Surrogate-model predictions

{"compound": "quartz (SiO2)", "space_group": "P3221", "system": "complex formed by a silicon antisite on the oxygen site and a lithium interstitial (Si_{O}–Li_{i})", "method": "surrogate HSE", "binding energy of the complex (positive if bound) for neutral defects [eV]": 4.08}
{"compound": "GaN", "system": "complex formed by substitutional niobium on the gallium site and a gallium self-interstitial (Nb_{Ga}–Ga_{i})", "method": "ML-predicted HSE", "binding energy of the complex (positive if bound) for EF = Ev + Eg/2 [eV]": -0.31}
{"compound": "Si", "system": "complex formed by boron at a substitutional site and gallium at a substitutional site (B_{Si}–Ga_{Si})", "method": "ML-estimated HSE", "remark": "shallow levels aren't counted", "trap depth Ec − Et (−/2−) [eV]": 0.7}
{"compound": "rutile GeO2", "space_group": "P42/mnm", "system": "complex formed by substitutional antimony on the germanium site and a manganese interstitial (Sb_{Ge}–Mn_{i})", "method": "ML-HSE", "binding energy of the complex (positive if bound) for Sb_{Ge}^+ + Mn_{i}^+ -> (Sb_{Ge}-Mn_{i})^2+ [eV]": -0.28}
{"compound": "wurtzite BeO", "system": "complex formed by substitutional arsenic on the beryllium site and substitutional zirconium on the beryllium site (As_{Be}–Zr_{Be})", "method": "estimated HSE", "remark": "shallow levels aren't counted", "trap level Et − Ev (3+/+) [eV]": 4.14}
{"compound": "4H-SiC", "space_group": "P63mc", "system": "Al on C's site next to vanadium (V, which isn't a vacancy) on C's site", "method": "ML-estimated HSE", "remark": "shallow levels aren't counted", "trap level Et − Ev (2+/+) [eV]": 0.7}
{"compound": "HfO2", "space_group": "Pca21", "system": "complex formed by substitutional rhenium on the hafnium site and substitutional titanium on the hafnium site (Re_{Hf}–Ti_{Hf})", "method": "estimated HSE", "binding energy of the complex (positive if bound) for EF = Ev + Eg/2 [eV]": 0.12}
{"compound": "hexagonal La2O3", "system": "complex formed by substitutional carbon on the oxygen site and substitutional yttrium on the lanthanum site (C_{O}–Y_{La})", "method": "estimated HSE", "remark": "shallow levels aren't counted", "trap level Et − Ev (−/2−) [eV]": 3.65}
{"compound": "beta-Si3N4", "space_group": "P63/m", "system": "Cd on Si's site next to Ge on Si's site", "method": "surrogate HSE", "binding energy of the complex (positive if bound) for neutral defects [eV]": 0.07}
{"compound": "2H-WSe2", "system": "complex formed by substitutional phosphorus on the tungsten site and a nitrogen interstitial (P_{W}–N_{i})", "method": "surrogate HSE", "remark": "shallow levels aren't counted", "trap depth Ec − Et (0/−) [eV]": 0.05}
{"compound": "diamond-cubic C", "system": "vanadium hopping between interstitial positions, charge state +3", "method": "ML-estimated r²SCAN", "migration barrier [eV]": 2.71}
{"compound": "Al2O3", "space_group": "C2/m", "system": "Re migration by the vacancy mechanism, θ-phase, on Al's site, paired with a vacancy of Al, charge -1", "method": "ML-HSE", "migration barrier [eV]": 3.17}
{"compound": "CdTe", "system": "complex formed by substitutional beryllium on the cadmium site and substitutional germanium on the cadmium site (Be_{Cd}–Ge_{Cd})", "method": "ML-predicted HSE", "remark": "shallow levels aren't counted", "trap depth Ec − Et (2+/0) [eV]": 0.67}
{"compound": "bixbyite In2O3", "system": "complex formed by a copper interstitial and a manganese interstitial (Cu_{i}–Mn_{i})", "method": "ML-estimated HSE", "binding energy of the complex (positive if bound) for EF = Ev + Eg/2 [eV]": -0.5}
{"compound": "ordered Hf0.5Zr0.5O2", "space_group": "Pc", "system": "complex formed by substitutional lithium on the zirconium site and a lithium interstitial (Li_{Zr}–Li_{i}), an ordered alloy", "method": "estimated HSE", "remark": "shallow levels aren't counted", "trap level Et − Ev (2+/+) [eV]": 0.45}
{"compound": "ZnS", "space_group": "F-43m", "system": "W migration by the vacancy mechanism, zinc-blende, on Zn's site, paired with a vacancy of Zn, charge +2", "method": "estimated r²SCAN", "migration barrier [eV]": 2.05}
{"compound": "ZnSe", "space_group": "F-43m", "system": "Ta migration by the vacancy mechanism, zinc-blende, on Zn's site, paired with a vacancy of Zn, charge -2", "method": "estimated r²SCAN", "migration barrier [eV]": 1.63}
{"compound": "AlN", "system": "complex formed by substitutional chlorine on the nitrogen site and substitutional nickel on the aluminum site (Cl_{N}–Ni_{Al})", "method": "ML-predicted HSE", "remark": "shallow levels aren't counted", "trap level Et − Ev (−/2−) [eV]": 5.53}
{"compound": "beta-Ga2O3", "space_group": "C2/m", "system": "N on O's site next to interstitial O", "method": "surrogate HSE", "remark": "shallow levels aren't counted", "trap level Et − Ev (−/3−) [eV]": 3.88}
{"compound": "anatase TiO2", "system": "V_{O}-mediated F_{O} diffusion, charge state +1", "method": "ML-predicted r²SCAN", "migration barrier [eV]": 2.34}
{"compound": "monoclinic ZrO2", "system": "nitrogen hopping between interstitial positions, charge state -1", "method": "ML-predicted r²SCAN", "migration barrier [eV]": 2.01}
{"compound": "romarchite (SnO)", "system": "complex formed by substitutional bromine on the oxygen site and substitutional sodium on the tin site (Br_{O}–Na_{Sn})", "method": "ML-estimated HSE", "binding energy of the complex (positive if bound) for Br_{O}^+ + Na_{Sn}^- + h⁺ -> (Br_{O}-Na_{Sn})^+ [eV]": 0.58}
{"compound": "rutile SnO2", "space_group": "P42/mnm", "system": "Ga on Sn's site next to Li on Sn's site", "method": "estimated HSE", "remark": "shallow levels aren't counted", "trap level Et − Ev (3−/4−) [eV]": 2.55}
{"compound": "zinc-blende SiGe", "space_group": "F-43m", "system": "Al on Ge's site next to Al on Si's site, an ordered alloy", "method": "ML-HSE", "binding energy of the complex (positive if bound) for neutral defects [eV]": -0.05}
{"compound": "cuprite Cu2O", "system": "calcium hopping between interstitial positions, charge state +2", "method": "ML-r²SCAN", "migration barrier [eV]": 0.29}
{"compound": "zinc blende BAs", "system": "platinum hopping between interstitial positions, charge state +1", "method": "ML-r²SCAN", "migration barrier [eV]": 1.11}
{"compound": "ceria (CeO2)", "space_group": "Fm-3m", "system": "K on Ce's site next to Sc on Ce's site", "method": "ML-predicted HSE", "binding energy of the complex (positive if bound) for K_{Ce}^- + Sc_{Ce}^0 -> (K_{Ce}-Sc_{Ce})^- [eV]": 1.13}
{"compound": "ZnO", "system": "complex formed by substitutional carbon on the zinc site and substitutional germanium on the zinc site (C_{Zn}–Ge_{Zn})", "method": "surrogate HSE", "binding energy of the complex (positive if bound) for EF = Ev + Eg/2 [eV]": -1.11}
{"compound": "rhombohedral LaAlO3", "space_group": "R-3c", "system": "complex formed by substitutional carbon on the oxygen site and substitutional scandium on the aluminum site (C_{O}–Sc_{Al})", "method": "estimated HSE", "remark": "shallow levels aren't counted", "trap level Et − Ev (0/−) [eV]": 3.02}
{"compound": "2H-MoS2", "space_group": "P63/mmc", "system": "Ag on Mo's site next to C on S's site", "method": "ML-HSE", "binding energy of the complex (positive if bound) for Ag_{Mo}^- + C_{S}^- -> (Ag_{Mo}-C_{S})^2- [eV]": 0.59}
{"compound": "fluorite-type CoSi2", "system": "V_{Co}-mediated Br_{Co} diffusion", "method": "ML-predicted r²SCAN", "migration barrier [eV]": 2.86}
{"compound": "fluorite CaF2", "system": "complex formed by substitutional indium on the calcium site and substitutional scandium on the calcium site (In_{Ca}–Sc_{Ca})", "method": "ML-estimated HSE", "remark": "shallow levels aren't counted", "trap level Et − Ev (0/−) [eV]": 8.6}